Approximate values from a learned model for known or invented materials (not first-principles results)

amorphous Sb56La44 oxide | an ML model of a learned potential | mass density (ρ) 5.24 g cm⁻³
Si0.65Ta0.22Al0.08Ti0.05O2.07 glass | an ML model of a learned potential | mass density (ρ) 3.28 g cm⁻³
Mg0.39Sc0.36Si0.13Ti0.12O1.43 glass | an ML model of a learned potential | mass density (ρ) 3.41 g cm⁻³
SiYOxNy glass (Si:Y = 55:45, O:N = 72:28) | an ML model of a learned potential | mass density (ρ) 3.95 g cm⁻³
SiMgOxNy glass (Si:Mg = 94:6, O:N = 64:36) | an ML model of a learned potential | mass density (ρ) 2.60 g cm⁻³
As31Ga10Se46Te13 glass | an ML model of a learned potential | mass density (ρ) 4.61 g cm⁻³
Si0.73Y0.2Ti0.07O1.9 glass | an ML model of a learned potential | mass density (ρ) 2.80 g cm⁻³
Ge29Se14Si8Te49 glass | an ML model of a learned potential | mass density (ρ) 4.83 g cm⁻³
As44Te56 glass | an ML model of a learned potential | mass density (ρ) 5.41 g cm⁻³
amorphous Y56Sr33Sb11 oxide | an ML model of a learned potential | mass density (ρ) 4.62 g cm⁻³
Ga9Sb8Se46Te37 glass | an ML model of a learned potential | mass density (ρ) 5.16 g cm⁻³
Ta0.4Y0.22Sc0.22Si0.16O1.98 glass | an ML model of a learned potential | mass density (ρ) 5.61 g cm⁻³
amorphous Ge45Si13O36Se6 | an ML model of a learned potential | mass density (ρ) 3.74 g cm⁻³
Si0.66Mg0.22Ti0.12O1.78 glass | an ML model of a learned potential | mass density (ρ) 2.46 g cm⁻³
SiCaOxNy glass (Si:Ca = 81:19, O:N = 71:29) | an ML model of a learned potential | mass density (ρ) 2.72 g cm⁻³
amorphous Ga79Y21 oxide | an ML model of a learned potential | mass density (ρ) 4.47 g cm⁻³